Estimated by a model fitted to DFT

Calculations on interstitial iron diffusion in wurtzite BeO (space group P6_3mc) (triply positive) with ML-predicted r²SCAN yield a migration barrier of 1.55 eV.
Calculations on interstitial iodine diffusion in monoclinic HfO2 (space group P2_1/c) (triply positive) with surrogate r²SCAN yield a migration barrier of 2.31 eV.
With ML-r²SCAN, we obtain for interstitial zirconium diffusion in α-quartz SiO2 (space group P3_221) (net charge +4) a migration barrier of 1.01 eV.
Calculations on interstitial chromium diffusion in MgO (net charge 0) with ML-r²SCAN yield a migration barrier of 0.61 eV.
With ML-r²SCAN, we obtain for diffusion of the Te_{O}-V_{O} complex in rutile TiO2 (space group P4_2/mnm) (doubly positive) a migration barrier of 2.07 eV.
With ML-r²SCAN, we obtain for As migration by the interstitial mechanism in Y3Al5O12 (space group Ia-3d) (garnet, charge +3) a migration barrier of 1.13 eV.
Calculations on interstitial helium diffusion in orthorhombic Si2N2O (space group Cmc2_1) (doubly negative) with ML-r²SCAN yield a migration barrier of 0.87 eV.
With ML-predicted r²SCAN, we obtain for Co migration by the interstitial mechanism in SiC (space group P63mc) (4H, charge 0) a migration barrier of 1.45 eV.
Calculations on interstitial phosphorus diffusion in rutile GeO2 (space group P4_2/mnm) (singly positive) with ML-predicted HSE yield a migration barrier of 1.69 eV.
Calculations on interstitial calcium diffusion in GaSb (doubly positive) with estimated r²SCAN yield a migration barrier of 1.21 eV.
Calculations on diffusion of the Sr_{Zn}-V_{Zn} complex in zinc-blende ZnS (space group F-43m) (doubly negative) with estimated HSE yield a migration barrier of 1.87 eV.